Q: What does ML-r²SCAN + spin-orbit coupling give for Ca3B2N4 in C2/m?
A: The linear-in-k valence-band spin-splitting parameter is 0.000 eV Å.

Task: estimate the ML-r²SCAN + spin-orbit coupling result for Bi4GeSe7 in P1.
Answer: linear-in-k valence-band spin-splitting parameter 0.660 eV Å

Q: What does ML-r²SCAN + spin-orbit coupling give for strontium magnesium tantalate in P21/c?
A: The linear-in-k valence-band spin-splitting parameter is 0.000 eV Å.

Task: estimate the ML-r²SCAN + spin-orbit coupling result for C6H5Br3S in C2/c.
Answer: linear-in-k valence-band spin-splitting parameter 0.000 eV Å

Task: estimate the ML-r²SCAN + spin-orbit coupling result for C10H14Cl2N4O7P2 in C2/c.
Answer: linear-in-k valence-band spin-splitting parameter 0.000 eV Å

Task: estimate the ML-r²SCAN + spin-orbit coupling result for AgCs2RbBr4 in C2.
Answer: linear-in-k valence-band spin-splitting parameter 0.088 eV Å

Q: What does ML-r²SCAN + spin-orbit coupling give for Bi2Ag2S3Cl2 in P-1?
A: The linear-in-k valence-band spin-splitting parameter is 0.000 eV Å.

Task: estimate the ML-r²SCAN + spin-orbit coupling result for Mg3CaSiN4 in I41/a.
Answer: linear-in-k valence-band spin-splitting parameter 0.000 eV Å

Task: estimate the ML-r²SCAN + spin-orbit coupling result for Pa2Ag2SrS7 in I4/mmm.
Answer: linear-in-k valence-band spin-splitting parameter 0.000 eV Å

Task: estimate the ML-r²SCAN + spin-orbit coupling result for PbScF4Br in C2/m.
Answer: linear-in-k valence-band spin-splitting parameter 0.000 eV Å

Task: estimate the ML-r²SCAN + spin-orbit coupling result for Na2ZnCuTe2 in Ibam.
Answer: linear-in-k valence-band spin-splitting parameter 0.000 eV Å

Task: estimate the ML-r²SCAN + spin-orbit coupling result for MgHg3Ge2O8 in P21/c.
Answer: linear-in-k valence-band spin-splitting parameter 0.000 eV Å

Task: estimate the ML-r²SCAN + spin-orbit coupling result for C24H18BrCo2KS8 in P-1.
Answer: linear-in-k valence-band spin-splitting parameter 0.000 eV Å

Q: What does ML-r²SCAN + spin-orbit coupling give for Bi2TlNa4CsF12 in P-1?
A: The linear-in-k valence-band spin-splitting parameter is 0.000 eV Å.

Task: estimate the ML-r²SCAN + spin-orbit coupling result for AuYSrO3 in P21/m.
Answer: linear-in-k valence-band spin-splitting parameter 0.000 eV Å

Q: What does ML-r²SCAN + spin-orbit coupling give for CuH6Si4O4 in P21/m?
A: The linear-in-k valence-band spin-splitting parameter is 0.000 eV Å.